Crystal  Symmetry  Method  Elastic stiffness C66 [GPa]
U2Ti12Cr4O43  P-1  ML-r²SCAN  37.5